The following values are all machine-learning estimates of the named functional's results, rather than calculations or measurements. Some random noise has been added.

Using ML-estimated r2SCAN, we find that the bulk-to-interface segregation energy for the Sc interstitial at the boundary between Ge(110) and a film of ZrGe2 (remark: an idealized interface) is -2.33 eV.
ML-estimated r2SCAN predicts the segregation energy (energy change on moving the dopant from inside the semiconductor to its most stable interface site) for the In_Ge substitutional defect where amorphous Ho0.7Si0.3O1.41N0.16 meets Ge(001) (remark: an idealized interface; a learned potential made the glass) to be -0.1 eV.
For the Be-on-Ge substitution where La5Si3 meets Ge(111) (remark: an idealized interface), the segregation energy at the ML-estimated r2SCAN level of theory is -1.3 eV.
With the ML-estimated r2SCAN functional, the best-site segregation energy for one Ru atom in an interstitial position at an interface site in the CaAl2 (relaxed from COD 1010450)/Si(111) stack (remark: an idealized interface) works out to -2.19 eV.
The interfacial dopant segregation energy for the Ru interstitial at the interface that Si(110) forms with HfZn2 (remark: an idealized interface), according to ML-estimated r2SCAN, is -3.40 eV.
What does ML-estimated r2SCAN give for the minimum segregation energy (interface minus semiconductor interior, at the most favourable site) of Zn on a host lattice site where CaGe meets Si(110) (remark: an idealized interface)? about -1.2 eV.
